BiYSe4 [P4/nbm, No. 125] | ML-HSE06 hybrid DFT | estimated VBM–CBM gap: 0.62 eV
Ga2O3 (gallia) [P31c, No. 159], (10-10) face | ML-r2SCAN meta-GGA | surface energy σ: 1.41 J/m2
Cd2GeTe4 [I-4, No. 82] | ML-HSE06 hybrid DFT | estimated VBM–CBM gap: 1.22 eV
ZnLi2N2H2 [Pbcn, No. 60] | ML-r2SCAN and HSE06 | static k value: 8.5
melt-quenched amorphous Te0.51Nb0.36Ti0.13O2.18 | ML-r2SCAN+rVV10 (remark: a learned potential made the glass) | density ρ: 4.95 g/cm3
(11-26)-oriented CoLuO2 surface [R-3m, No. 166] | ML-RPBE | RPBE ΔE_ads(*H): -0.21 eV
melt-quenched amorphous Te0.62Se0.27Ge0.11 | ML-r2SCAN+rVV10 (remark: a learned potential made the glass) | ΔE_form: 0.04 eV per atom
IrZn2Sb [Pmn21], (010) surface | ML-r2SCAN+rVV10 | surface energy σ: 1.06 J/m2
(103)-oriented Pt2PrB2C surface [I4/mmm, No. 139] | ML-GGA-PBEsol | surface energy σ: 1.51 J/m2
Sc3Zr2N4 [P-3m1], (0001) surface | ML-r2SCAN+rVV10 | vacuum work function: 4.43 eV
film of lanthanum oxytelluride (102) on Ca4Sb2O(001), lattice match 2 | ML-r2SCAN+rVV10 with HSE06 band edges | hole barrier from La2O2Te into Ca4Sb2O: -0.86 eV
K8Bi2Po [Immm], interstitial Bi | ML-r2SCAN+rVV10 with HSE06 band edges (remark: further charges may be stable) | (0/-) level relative to the valence band maximum: 0.64 eV
ThCa6O8 [Fm-3m, No. 225], temperature: 300 | ML-r2SCAN meta-GGA | Tr(κL)/3 of the isotopically pure material at room temperature (BTE, r2SCAN functional): 4.4 W/(m·K)
bilayer Lu2Br5 | ML-r2SCAN+rVV10 (remark: this method failed a lab check) | interfacial work of separation: 0.201 J/m2
TiS (titanium(II) sulfide) [P-6m2, No. 187], (0001) face | ML-r2SCAN meta-GGA | surface energy σ: 1.90 J/m2
(100)-oriented V2Hf surface [I41/amd, No. 141] | ML-r2SCAN meta-GGA | vacuum work function: 3.62 eV